Estimates for ideal, clean interfaces

[surrogate r2SCAN+rVV10] CuZn(110)/Mo₅Si₃(101) stack (remark: this method has passed no lab check, and failed one on pairs that react): work of separation (WoS) = 3.14 J m-2
[surrogate r2SCAN+rVV10] Pnma TiSi(001)/P6₃/m Sr₃GaN₃(0001) interface (remark: this method failed a lab check: work of separation): work of interfacial separation = 2.11 J m-2
[surrogate r2SCAN+rVV10] P6₃/mmc CrSb(101̄0)/I4/mcm Mo₂B(001) interface: work of interfacial separation = 3.46 J m-2
[surrogate r2SCAN+rVV10] I222 Ag₂BaSnS₄(100)/Fm3̄m PbF₂(111) interface: work of interfacial separation = 0.69 J m-2
[surrogate r2SCAN+rVV10] Pnnm PtGe₂(110)/Pm3̄m TbHg(110) interface: work of interfacial separation = 2.11 J m-2
[surrogate r2SCAN+rVV10] P4₂/mnm MoO₂(100)/Cmcm Hf₃AlN(001) interface: work of interfacial separation = 3.2 J m-2
[surrogate r2SCAN+rVV10] Im3̄m Li(110)/P6₃22 BaAl₂O₄(101̄0) interface (remark: this method failed a lab check: work of separation): work of interfacial separation = 1.76 J m-2
[surrogate r2SCAN+rVV10] P6₃/mmc Ru(101̄0)/Fm3̄m ScSe(100) interface: work of interfacial separation = 2.66 J m-2